Estimates for ideal, clean interfaces

compound & method & remark & work of separation [J/m²] \\
\hline
I4/mcm Mo2B(001) on P21/m ZrSe3(001) & ML-predicted r²SCAN+rVV10 & this method failed a lab check: work of separation & 2.92 \\
bcc Na(110) with a tetragonal Mo$_3$B$_2$(201) overlayer & ML-predicted r²SCAN+rVV10 & - & 1.58 \\
anti-PbCl2-type Cs$_2$S(100) with a cubic Sr$_3$SnO(110) overlayer & ML-predicted r²SCAN+rVV10 & this method failed a lab check: work of separation & 0.53 \\
zinc-blende AlSb(100) with a cubic YbHg(111) overlayer & ML-predicted r²SCAN+rVV10 & this method failed a lab check: work of separation & 1.67 \\
orthorhombic La$_2$TiO$_5$(001) with a WC-type ZrTe(10-10) overlayer & ML-predicted r²SCAN+rVV10 & this method failed a lab check: work of separation & 0.49 \\
trigonal SiO$_2$(01-11) with a tetragonal CuGaTe$_2$(110) overlayer & ML-predicted r²SCAN+rVV10 & - & 0.69 \\
R-3m Bi(01-12) on P6/mmm HfB2(10-11) & ML-predicted r²SCAN+rVV10 & - & 1.76 \\
hexagonal Hf$_5$Ge$_3$(10-11) with a fcc Al(110) overlayer & ML-predicted r²SCAN+rVV10 & - & 2.79 \\
cubic RuSi(110) with a CrB-type TaB(010) overlayer & ML-predicted r²SCAN+rVV10 & this method failed a lab check: work of separation & 5.11 \\
fcc Pt(110) with a NiAs-type RhTe(10-10) overlayer & ML-predicted r²SCAN+rVV10 & - & 2.51 \\
cubic BP(110) with a tetragonal MgH$_2$(101) overlayer & ML-predicted r²SCAN+rVV10 & - & 2.22 \\
cubic ZnAl$_2$O$_4$(100) with a monoclinic Ba$_2$ZnO$_3$(001) overlayer & ML-predicted r²SCAN+rVV10 & - & 2.27 \\
Im-3m Na(110) on C2/m SrBi2O4(100) & ML-predicted r²SCAN+rVV10 & this method failed a lab check: work of separation & 0.32 \\
hexagonal NdGa$_2$(0001) with a L10 NbIr(100) overlayer & ML-predicted r²SCAN+rVV10 & - & 4.25 \\
C2/m NbTe2(10-1) on Pm-3m VRh3(100) & ML-predicted r²SCAN+rVV10 & - & 2.18 \\
Nb(110)/Sc$_2$Si$_2$O$_7$(110) (thortveitite type) & ML-predicted r²SCAN+rVV10 & this method failed a lab check: a work of adhesion's change between two substrates & 1.52 \\
hexagonal Be(0001) with a MAX-phase Ti$_2$GaN(10-10) overlayer & ML-predicted r²SCAN+rVV10 & - & 1.97 \\
P63/mmc Co(10-10) on P-6m2 TaN(10-10) & ML-predicted r²SCAN+rVV10 & - & 2.71 \\
I41md NbP(103) on P63/mmc Ti2AlN(10-10) & ML-predicted r²SCAN+rVV10 & - & 2.09 \\
I41/amd TbVO4(110) on P63mc ZnO(10-10) & ML-predicted r²SCAN+rVV10 & - & 1.01 \\
antiperovskite K$_3$AuO(100) with a L12 VRh$_3$(100) overlayer & ML-predicted r²SCAN+rVV10 & this method failed a lab check: work of separation & 1.22 \\
fcc Pt(100) with a rock-salt HgPo(100) overlayer & ML-predicted r²SCAN+rVV10 & - & 2.89 \\
half-Heusler YNiSb(110) with a cubic DyH$_2$(110) overlayer & ML-predicted r²SCAN+rVV10 & this method failed a lab check: work of separation & 1.63 \\
monoclinic Ir$_4$Si$_5$(001) with a cubic RuAl(100) overlayer & ML-predicted r²SCAN+rVV10 & - & 6.26 \\
monoclinic Pt$_3$Si(10-1) with a cubic CoAl(110) overlayer & ML-predicted r²SCAN+rVV10 & - & 3.73 \\
P-3m1 ZrTe2(0001) on P-31m Ta2N(0001) & ML-predicted r²SCAN+rVV10 & - & 1.78 \\
hexagonal MoS$_2$(0001) with a rhombohedral RbTbSe$_2$(0001) overlayer & ML-predicted r²SCAN+rVV10 & - & 0.29 \\
cubic GeTe(111) with a fcc Cu(111) overlayer & ML-predicted r²SCAN+rVV10 & this method failed a lab check: work of separation & 1.13 \\
Fm-3m ScS(100) on Pnma GeS(001) & ML-predicted r²SCAN+rVV10 & this method failed a lab check: work of separation & 0.7 \\
P63/mmc Mg(0001) on I4/mmm MoSi2(001) & ML-predicted r²SCAN+rVV10 & - & 2.03 \\
Pm-3m VIr3(100) on I4/mmm Ba3In2O6(001) & ML-predicted r²SCAN+rVV10 & this method failed a lab check: work of separation & 1.82 \\
L12 Ni$_3$Si(100) with a fcc Cu(111) overlayer & ML-predicted r²SCAN+rVV10 & - & 4.12 \\